cubic ordered Ga0.75Al0.25P in #215, magnesium substituting for aluminum (Mg_{Al}) by ML-DD-RSH-CAM (remark: further charges may be stable) -> transition level above valence band (0/-1) 0.07 eV
tetragonal ZnBeO2 in #122, zinc antisite on the oxygen site (Zn_{O}) by ML-DD-RSH-CAM (remark: further charges may be stable) -> transition level above valence band (0/-1) 5.58 eV
bilayer of NbZnTe4 by ML-r²SCAN+rVV10 (remark: this method failed a lab check) -> work of separation 0.366 J/m²
Cu2CoSiTe4 in I-42m, Cu migration by the vacancy mechanism, charge: 1, path: the easiest by ML-HSE06 on a learned potential's paths -> migration barrier 0.81 eV
As2Te3(201) on top of NiO(100) by ML-r²SCAN+rVV10 (remark: this method failed a lab check) -> work of separation 0.52 J/m²
amorphous Pb48Te31S21 by ML-r²SCAN+rVV10 (remark: a learned potential made the glass) -> formation energy -0.31 eV/atom
tetragonal YAl35Zn3Co16 in #129 by ML-r²SCAN -> plasma frequency 3.05 eV
LaZn5/GaN(0001) by ML-r²SCAN -> interface energy 1.12 J/m²
amorphous Si0.6Sr0.34Al0.06O0.992N0.425 by ML-r²SCAN (remark: a learned potential made the glass) -> formation energy -2.50 eV/atom
monolayer ZrNCl on Ti(10-11) by ML-r²SCAN+rVV10 -> unrelaxed work of separation 1.54 J/m²
Zr3Ti6Mn3H3C7 in R-3m by ML-r²SCAN -> formation energy -0.70 eV per atom
NbH2/InAlAs2(001) by ML-r²SCAN -> interface energy 0.99 J/m²
GaN covered by Sc0.7Hf0.3O1.2N0.3 by ML-r²SCAN with hybrid band edges (remark: a learned potential made the glass; this method failed a lab check) -> electron barrier 1.30 eV
orthorhombic Ba6SrCa2 in #69 by ML-r²SCAN -> plasma frequency 1.80 eV
orthorhombic K2CoMoO2(PO4)2 in #62 by ML-r²SCAN+U -> formation energy -2.30 eV per atom
rhombohedral Mo6NiZn3O2 in #155 by ML-r²SCAN -> predicted band gap 0.00 eV
tetragonal ZrPd7As2 in #139, (001) surface plane by ML-RPBE -> adsorption energy of H by RPBE -0.17 eV
rhombohedral Al2(CN2)3 in #167, (11-20) surface plane, from the bulk band edges by ML-r²SCAN+rVV10 -> ionization energy 7.76 eV
AgGaTe2(101)/MgNb2O6(100) interface by ML-r²SCAN+rVV10 with HSE06 band edges -> valence offset (film less substrate) 2.80 eV
AlF3(0001) on top of CaF2(111) by ML-r²SCAN+rVV10 (remark: this method failed a lab check) -> work of separation 1.16 J/m²
GaAs0.6875P0.3125/In0.3125Al0.375Ga0.3125As0.8125P0.1875 on GaAs(001) by ML-HSE06 with spin–orbit coupling (remark: this method failed a lab check) -> electron barrier from the first layer into the second -0.01 eV
monoclinic Ba2PdAs in #11, (100) surface plane by ML-r²SCAN -> surface energy 0.39 J/m²
triclinic Cs2Ca5Eu2MgBi6 in #1 by ML-r²SCAN+rVV10 -> hole mass 20.8 m_e
IrTe2/WSe2 monolayer junction by ML-r²SCAN+rVV10 -> unrelaxed work of separation 0.32 J/m²
W2O3S in P-6m2 by ML-r²SCAN+rVV10 -> hole mass 0.94 m_e
amorphous B (2.352 g/cc) by ML-r²SCAN+rVV10 (remark: a learned potential made the glass) -> formation energy 0.20 eV/atom
LuMoO3 in Pnma by ML-r²SCAN -> electron effective mass 1.24 electron masses
rhombohedral NbHTeSe in #160 by ML-r²SCAN and r²SCAN+rVV10 -> static dielectric constant 14.9
tetragonal plutonium trihydride in #85 by ML-r²SCAN -> shear modulus 48.9 GPa
rhombohedral ordered Ba0.5Ca0.5Te0.75S0.25 in #166 by ML-r²SCAN+rVV10 -> shear modulus 23.8 GPa
orthorhombic RhNiGa in #62, (100) surface plane by ML-r²SCAN -> work function 4.52 eV
trigonal SiAuTi2 in #164, (0001) surface plane by ML-r²SCAN -> work function 4.06 eV